formula, space group, method, volume-specific absorption cross-section σ_abs/V of a small sphere in H₂O (400–700 nm) [μm²/μm³]
MgGa2NiPt6, "P4/mmm, tetragonal", ML-r²SCAN, 13.0
SrCaZn10, "Pmmm, orthorhombic", ML-r²SCAN, 12.7
Zr2Ti3Ir, P63/mmc, ML-r²SCAN, 13.0
SrPtGaSn2, I-4m2, ML-r²SCAN, 15.1
Ga3Pt2, "P4/mmm, tetragonal", ML-r²SCAN, 17.8
Fe3Hf, "Cmmm, orthorhombic", ML-r²SCAN, 13.6
Hf4MgAg3, "Pmmm, orthorhombic", ML-r²SCAN, 18.6
Y4ZnB8Ir3, "F-43m, cubic", ML-r²SCAN, 12.6
Y2TiSi4P3, "P-4m2, tetragonal", ML-r²SCAN, 11.6
Mg3Cu2Ag4Sn3S12, "P-6m2, hexagonal", ML-r²SCAN+rVV10, 5.39
Ti3Mo2, "I4/mmm, tetragonal", ML-r²SCAN, 11.7
Y3Mg9Rh2, "Immm, orthorhombic", ML-r²SCAN, 24.9
Hf3Nb6Ru7CN9, P21/m, ML-r²SCAN, 11.8
Na3Zr3NbSe7, "C2/m, monoclinic", ML-r²SCAN, 13.0
NbGe, "Cmcm, orthorhombic", ML-r²SCAN, 11.9
AgZnGa, "I4mm, tetragonal", ML-r²SCAN, 8.68
AcPb2, "P-6m2, hexagonal", ML-r²SCAN, 14.8
Fe4RhPt5, P4/mmm, ML-r²SCAN, 11.0
Pd3MgSb2, "Cmcm, orthorhombic", ML-r²SCAN, 24.4
YPdAs2, "P4/nmm, tetragonal", ML-r²SCAN, 23.1
ZrMn2FePIr, P4/mmm, ML-r²SCAN, 12.8
Ca2Ge3AsIr2Pt, "P2/m, monoclinic", ML-r²SCAN, 22.0
Fe2B3W, "Imm2, orthorhombic", ML-r²SCAN, 12.5
ThGa3Pd, "P21/m, monoclinic", ML-r²SCAN, 13.2
Mn3Rh4Sb, "I4/mmm, tetragonal", ML-r²SCAN, 14.2
BaAl2Ga4Rh, "P4/mmm, tetragonal", ML-r²SCAN, 15.8
Ca2Ni2Ge, "C2/c, monoclinic", ML-r²SCAN, 22.7
SrZnGa2Al, "I4/mmm, tetragonal", ML-r²SCAN, 10.6
Cs4CuAl3, P4/mmm, ML-r²SCAN, 22.7
Nb2RuFe6, "C2/m, monoclinic", ML-r²SCAN, 10.4
Cu5Au6Sb, "P2/m, monoclinic", ML-r²SCAN, 21.4
V6MnNi, R-3, ML-r²SCAN, 10.6